- In0.4375Al0.5625As0.875P0.125/In0.875Al0.125As0.375P0.625 heterojunction on a (001) In0.6875Ga0.3125As substrate: ML-HSE06 + spin-orbit coupling (remark: this method failed a lab check) conduction-band offset (In0.875Al0.125As0.375P0.625 minus In0.4375Al0.5625As0.875P0.125) -0.35 eV
- In0.4375Ga0.5625P/In0.25Al0.125Ga0.625As0.5Sb0.5 heterojunction on a (110) GaAs substrate: ML-HSE06 + spin-orbit coupling (remark: this method failed a lab check) conduction-band offset (In0.25Al0.125Ga0.625As0.5Sb0.5 minus In0.4375Ga0.5625P) -0.23 eV
- Cd0.0625Mg0.9375Se0.6875Te0.3125/CdS0.5Se0.5 on InAs(110): ML-HSE06 + spin-orbit coupling (remark: this method failed a lab check) conduction-band offset (CdS0.5Se0.5 minus Cd0.0625Mg0.9375Se0.6875Te0.3125) -1.22 eV
- Zn0.5Cd0.5Se/AlAs0.5625Sb0.4375 on InP(001): ML-HSE06 + spin-orbit coupling (remark: this method failed a lab check) conduction-band offset (AlAs0.5625Sb0.4375 minus Zn0.5Cd0.5Se) 0.76 eV
- In0.0625Ga0.9375As/Al0.75Ga0.25As0.625P0.375 heterojunction on a (110) Ge substrate: ML-HSE06 + spin-orbit coupling (remark: this method failed a lab check) conduction-band offset (Al0.75Ga0.25As0.625P0.375 minus In0.0625Ga0.9375As) 0.19 eV
- Hg0.0625Mg0.9375S/Hg0.25Zn0.75S heterojunction on a (110) Ge substrate: ML-HSE06 + spin-orbit coupling (remark: this method failed a lab check) conduction-band offset (Hg0.25Zn0.75S minus Hg0.0625Mg0.9375S) -0.81 eV
- In0.6875Al0.3125P/In0.0625Al0.9375As0.625Sb0.375 on AlP(001): ML-HSE06 + spin-orbit coupling (remark: this method failed a lab check) conduction-band offset (In0.0625Al0.9375As0.625Sb0.375 minus In0.6875Al0.3125P) -0.29 eV
- Al0.5Ga0.5Sb/In0.125Ga0.875Sb on InAs(001): ML-HSE06 + spin-orbit coupling (remark: this method failed a lab check) conduction-band offset (In0.125Ga0.875Sb minus Al0.5Ga0.5Sb) -0.44 eV
- Zn0.5625Mg0.4375Se/InAs0.4375P0.5625 on GaAs(001): ML-HSE06 + spin-orbit coupling (remark: this method failed a lab check) conduction-band offset (InAs0.4375P0.5625 minus Zn0.5625Mg0.4375Se) -0.62 eV
- Al0.8125Ga0.1875P/In0.875Ga0.125As0.9375P0.0625 on ZnSe(001): ML-HSE06 + spin-orbit coupling (remark: this method failed a lab check) conduction-band offset (In0.875Ga0.125As0.9375P0.0625 minus Al0.8125Ga0.1875P) -0.39 eV
- In0.625Al0.375P/In0.375Al0.625As heterojunction on a (110) Ge substrate: ML-HSE06 + spin-orbit coupling (remark: this method failed a lab check) conduction-band offset (In0.375Al0.625As minus In0.625Al0.375P) -0.07 eV
- In0.625Ga0.375As/In0.5625Al0.4375P heterojunction on a (001) GaAs substrate: ML-HSE06 + spin-orbit coupling (remark: this method failed a lab check) conduction-band offset (In0.5625Al0.4375P minus In0.625Ga0.375As) 0.69 eV
- In0.4375Ga0.5625As/Hg0.5Zn0.25Cd0.25S0.1875Se0.8125 on InP(001): ML-HSE06 + spin-orbit coupling (remark: this method failed a lab check) conduction-band offset (Hg0.5Zn0.25Cd0.25S0.1875Se0.8125 minus In0.4375Ga0.5625As) -0.41 eV
- GaP/In0.0625Ga0.9375P heterojunction on a (001) GaP substrate: ML-HSE06 + spin-orbit coupling (remark: this method failed a lab check) conduction-band offset (In0.0625Ga0.9375P minus GaP) -0.01 eV
- In0.25Ga0.75As/In0.125Al0.875As heterojunction on a (001) GaAs substrate: ML-HSE06 + spin-orbit coupling (remark: this method failed a lab check) conduction-band offset (In0.125Al0.875As minus In0.25Ga0.75As) 0.39 eV
- In0.5Al0.5As0.6875P0.3125/Al0.125Ga0.875As0.1875Sb0.8125 heterojunction on a (001) InAs substrate: ML-HSE06 + spin-orbit coupling (remark: this method failed a lab check) conduction-band offset (Al0.125Ga0.875As0.1875Sb0.8125 minus In0.5Al0.5As0.6875P0.3125) 0.09 eV
- Hg0.5625Cd0.4375S0.625Se0.375/InP heterojunction on a (001) InP substrate: ML-HSE06 + spin-orbit coupling (remark: this method failed a lab check) conduction-band offset (InP minus Hg0.5625Cd0.4375S0.625Se0.375) 0.80 eV
- Al0.875Ga0.125As/In0.3125Ga0.6875P heterojunction on a (001) GaAs substrate: ML-HSE06 + spin-orbit coupling (remark: this method failed a lab check) conduction-band offset (In0.3125Ga0.6875P minus Al0.875Ga0.125As) 0.07 eV
- Zn0.6875Cd0.3125Se/In0.1875Al0.25Ga0.5625As on InP(110): ML-HSE06 + spin-orbit coupling (remark: this method failed a lab check) conduction-band offset (In0.1875Al0.25Ga0.5625As minus Zn0.6875Cd0.3125Se) 0.02 eV
- InP/Hg0.25Mg0.75S heterojunction on a (001) GaAs substrate: ML-HSE06 + spin-orbit coupling (remark: this method failed a lab check) conduction-band offset (Hg0.25Mg0.75S minus InP) 0.04 eV
- GaAs/In0.625Al0.375P on In0.3125Al0.6875P(110): ML-HSE06 + spin-orbit coupling (remark: this method failed a lab check) conduction-band offset (In0.625Al0.375P minus GaAs) -0.04 eV
- In0.3125Ga0.6875As/Zn0.3125Cd0.6875S0.9375Se0.0625 on AlAs(001): ML-HSE06 + spin-orbit coupling (remark: this method failed a lab check) conduction-band offset (Zn0.3125Cd0.6875S0.9375Se0.0625 minus In0.3125Ga0.6875As) -0.06 eV
- Al0.75Ga0.25As/In0.25Al0.75As0.625Sb0.375 heterojunction on a (001) InP substrate: ML-HSE06 + spin-orbit coupling (remark: this method failed a lab check) conduction-band offset (In0.25Al0.75As0.625Sb0.375 minus Al0.75Ga0.25As) 0.28 eV
- In0.875Ga0.125As/In0.5Al0.5As on InP(110): ML-HSE06 + spin-orbit coupling (remark: this method failed a lab check) conduction-band offset (In0.5Al0.5As minus In0.875Ga0.125As) 0.60 eV